Surrogate-model predictions

PtIn$_2$ (110) (Fm-3m) deposited on SnF$_3$ (100) (Fm-3m) / ML-predicted r2SCAN+rVV10 (remark: this method failed a lab check: work of separation) / work of separation 0.38 J/m²
I41md NbP(103) on Pnma Ir3Si4(100) / ML-predicted r2SCAN+rVV10 / work of separation 2.5 J/m²
TaRu (110) (P4/mmm) deposited on ZrTe (10-10) (P-6m2) / ML-predicted r2SCAN+rVV10 / work of separation 1.8 J/m²
IrSi (101) (Pnma) deposited on Fe$_4$N (110) (Pm-3m) / ML-predicted r2SCAN+rVV10 / work of separation 3.49 J/m²
P213 CoSi(110) on Pmn21 WTe2(001) / ML-predicted r2SCAN+rVV10 / work of separation 0.62 J/m²
WSi$_2$ (001) (I4/mmm) deposited on Mg$_2$Ge (111) (Fm-3m) / ML-predicted r2SCAN+rVV10 (remark: this method failed a lab check: work of separation) / work of separation 1.46 J/m²
PtTe (0001) (R-3m) deposited on V (100) (Im-3m) / ML-predicted r2SCAN+rVV10 / work of separation 2.2 J/m²
Ti$_3$Se$_4$ (10-10) (P6$_3$/m) deposited on CdZnTe$_2$ (112) (P-4m2) [zincblende (110)] / ML-predicted r2SCAN+rVV10 (remark: this method failed a lab check: work of separation) / work of separation 0.69 J/m²
Nb$_3$Si$_2$ (100) (P4/mbm) deposited on Ra (110) (Im-3m) / ML-predicted r2SCAN+rVV10 / work of separation 1.39 J/m²
Ag$_2$SiO$_3$ (011) (P2$_1$2$_1$2$_1$) deposited on Te (10-10) (P3$_1$21) / ML-predicted r2SCAN+rVV10 / work of separation 1.02 J/m²
TiN (001)/CeO$_2$ (110) interface / ML-predicted r2SCAN+rVV10 (remark: this method failed a lab check: a work of adhesion's change between two substrates) / work of separation 1.99 J/m²
Hf$_3$Ge$_2$ (100) (P4/mbm) deposited on ScS (100) (Fm-3m) / ML-predicted r2SCAN+rVV10 / work of separation 2.07 J/m²
NiB (010) (Cmcm) deposited on CsHgF$_3$ (110) (Pm-3m) / ML-predicted r2SCAN+rVV10 (remark: this method failed a lab check: work of separation) / work of separation 1.06 J/m²
CuAlSe$_2$ (101) (I-42d) deposited on RbDyO$_2$ (10-14) (R-3m) / ML-predicted r2SCAN+rVV10 / work of separation 0.69 J/m²
CoAl(110) on LaPO4(001) (monazite structure) / ML-predicted r2SCAN+rVV10 (remark: this method failed a lab check: a work of adhesion's change between two substrates) / work of separation 0.94 J/m²
WN (0001) (P-6m2) deposited on SiSe$_2$ (010) (Ibam) / ML-predicted r2SCAN+rVV10 (remark: this method failed a lab check: work of separation) / work of separation 1.68 J/m²
NbN (10-10) (P-6m2) deposited on RhTe (10-10) (P6$_3$/mmc) / ML-predicted r2SCAN+rVV10 / work of separation 0.45 J/m²
Pbam Y4C5(010) on Fd-3m TiW(100) [bcc (100)] / ML-predicted r2SCAN+rVV10 / work of separation 3.98 J/m²
Li(110) on Co-ended CoSi(111) (FeSi structure) / ML-predicted r2SCAN+rVV10 (remark: this method has passed no lab check, and failed one on pairs that react) / work of separation 2.34 J/m²
SrPd$_2$ (110) (Fd-3m) deposited on SrNbO$_3$ (101) (Pnma) / ML-predicted r2SCAN+rVV10 / work of separation 1.63 J/m²
I4/mmm WSi2(101) on P-6m2 NbN(10-10) / ML-predicted r2SCAN+rVV10 / work of separation 2.46 J/m²
Fd-3m LaMg2(110) on F-43m ScPdSb(100) / ML-predicted r2SCAN+rVV10 (remark: this method failed a lab check: work of separation) / work of separation 1.84 J/m²
TlErS$_2$ (0001) (R-3m) deposited on BAs (111)A (F-43m) / ML-predicted r2SCAN+rVV10 / work of separation 0.32 J/m²
P63/mmc Ru(10-11) on Pnma GeS(100) / ML-predicted r2SCAN+rVV10 (remark: this method failed a lab check: work of separation) / work of separation 2.55 J/m²